Values estimated by a neural network for materials that may not exist (not simulated directly).

Calculations on YAs on 4H-SiC(0001) with ML-r2SCAN yield an areal energy density of the interface of 2.1 J/m2. Calculations on an IrGa/CdS (0001) Schottky contact with ML-r2SCAN yield an areal energy density of the interface of 0.7 J/m2. With ML-r2SCAN, we obtain for RuGa on InAs(001) an areal energy density of the interface of 0.8 J/m2. With ML-r2SCAN, we obtain for an ErAu2/AlGaAs2 (001) Schottky contact an areal energy density of the interface of 0.4 J/m2. With ML-r2SCAN, we obtain for Pt3Sn on InAs(110) an areal energy density of the interface of 0.4 J/m2. Calculations on a RhBi/4H-SiC (000-1) Schottky contact with ML-r2SCAN yield an areal energy density of the interface of 0.8 J/m2. Calculations on a TiAl2/Si (110) Schottky contact, with interfacial Sb with ML-r2SCAN yield an areal energy density of the interface of 1.0 J/m2. With ML-r2SCAN, we obtain for an ErGa2/Si (001) Schottky contact, with interfacial Mo an areal energy density of the interface of 0.8 J/m2. With ML-r2SCAN, we obtain for a ReB2/c-BN (001) Schottky contact an areal energy density of the interface of 4.9 J/m2. Calculations on a WIr3/ZnTe (110) Schottky contact with ML-r2SCAN yield an areal energy density of the interface of 1.7 J/m2. Calculations on PdCu on InAlAs2(110) with ML-r2SCAN yield an areal energy density of the interface of 0.0 J/m2. Calculations on a HfC/Ga2AsP (110) Schottky contact with ML-r2SCAN yield an areal energy density of the interface of 0.7 J/m2. Calculations on HfW2 on AlN(10-10) with ML-r2SCAN yield an areal energy density of the interface of 2.4 J/m2. Calculations on a TiPt3/SiGe (001) Schottky contact with ML-r2SCAN yield an areal energy density of the interface of 0.2 J/m2. Calculations on a Sr5Ge3/AlN (10-10) Schottky contact with ML-r2SCAN yield an areal energy density of the interface of 1.7 J/m2. With ML-r2SCAN, we obtain for TiPt8 on GaAs(001) an areal energy density of the interface of 0.2 J/m2. With ML-r2SCAN, we obtain for a MgAg/H-terminated diamond (001) Schottky contact an areal energy density of the interface of 1.1 J/m2. With ML-r2SCAN, we obtain for a CoIn3/diamond (001) Schottky contact an areal energy density of the interface of 4.3 J/m2. With ML-r2SCAN, we obtain for a Zr/Ge (110) Schottky contact an areal energy density of the interface of -2.0 J/m2. Calculations on a WSi2/GaAs (001) Schottky contact with ML-r2SCAN yield an areal energy density of the interface of 2.1 J/m2. With ML-r2SCAN, we obtain for a V2C/In2AsP (001) Schottky contact an areal energy density of the interface of 1.0 J/m2. With ML-r2SCAN, we obtain for TaNi2 on Si(111), with segregated F an areal energy density of the interface of -0.9 J/m2. Calculations on a MoNi4/InGaAs2 (001) Schottky contact with ML-r2SCAN yield an areal energy density of the interface of 0.8 J/m2. Calculations on a Sr/InAs (001) Schottky contact with ML-r2SCAN yield an areal energy density of the interface of -3.1 J/m2. Calculations on a HfMo2/GaN (0001) Schottky contact with ML-r2SCAN yield an areal energy density of the interface of -1.4 J/m2. With ML-r2SCAN, we obtain for an Y/3C-SiC (001) Schottky contact an areal energy density of the interface of 0.8 J/m2. With ML-r2SCAN, we obtain for a TiAl2/6H-SiC (0001) Schottky contact an areal energy density of the interface of 1.6 J/m2. Calculations on a Nb6C5/4H-SiC (0001) Schottky contact with ML-r2SCAN yield an areal energy density of the interface of 1.6 J/m2. With ML-r2SCAN, we obtain for NiAs on SiGe(001) an areal energy density of the interface of 0.8 J/m2. Calculations on a Cu/InAs (110) Schottky contact with ML-r2SCAN yield an areal energy density of the interface of 1.0 J/m2. Calculations on a C49-TiSi2/SiGe (001) Schottky contact with ML-r2SCAN yield an areal energy density of the interface of 1.4 J/m2. Calculations on a NiSi2/ZnO (000-1) Schottky contact with ML-r2SCAN yield an areal energy density of the interface of -1.4 J/m2.